Estimates from a network trained on simulations for known or invented materials.

When WO3(001) covered by Tl(0001) is calculated with ML-r2SCAN+rVV10 with HSE06 band edges, the n-type SBH is 0.3 eV.
When Na3Lu2VSe3O4 [Cmc21] is calculated with ML-DFT-r2SCAN, the me* is 5 m_e.
We ran ML-r2SCAN+rVV10 on amorphous Ta71Zr23Ti6 oxide (remark: a learned potential made the glass) and found that its formation energy per atom (E_form) is -3.2 eV atom⁻¹.
We ran ML-DFT-r2SCAN on trigonal Ga2Mg6O9 [P-31m] and found that its formation enthalpy is -2.7 eV atom⁻¹.
We ran ML-DFT-r2SCAN on 1T-CrSe2 and found that its ρ(300 K) is 59 μΩ-cm.
When tetragonal Ag6FeHf3S12Sn [I-4] is calculated with ML-r2SCAN+rVV10, the Tr(κL)/3 of the isotopically pure material at room temperature (BTE, r2SCAN functional) is 0.5 W/(m·K).
We ran ML-r2SCAN+rVV10 on monolayer PtS2 on Ni(111) and found that its Wad (unrelaxed) is 1.8 J/m^2.
When orthorhombic Ru3Sc2Ta [Cmmm] is calculated with ML-DFT-r2SCAN, the ħω_p is 5.2 eV.
When triclinic Cu6In3O20Sb3Se6Sn8 [P-1] (temperature: 300 K) is calculated with ML-DFT-r2SCAN, the lattice thermal conductivity κ_pure of isotopically pure material is 1.1 W/(m·K).
When the 4H-SiC–a-Sc0.6Ge0.4O1.7 interface is calculated with ML-r2SCAN with hybrid band edges (remark: a learned potential made the glass; this method failed a lab check), the barrier height for electrons going from 4H-SiC to Sc0.6Ge0.4O1.7 is 0.6 eV.
We ran an ML model of a dielectric-dependent hybrid+SOC on the junction between β-AlIn0.25Ga0.75O3 and β-(Al0.75In0.25)2O3, strained to β-Al0.75In0.5Ga0.75O3 (001) (remark: this method failed a lab check) and found that its barrier height for electrons going from β-AlIn0.25Ga0.75O3 to β-Al1.5In0.5O3 is 0.3 eV.
When chlorine at the tellurium position in monoclinic S2TeZn3 [Cc] is calculated with ML-DFT-HSE06 (remark: further charges may be stable), the E(-1/0) - E_VBM is 2.5 eV.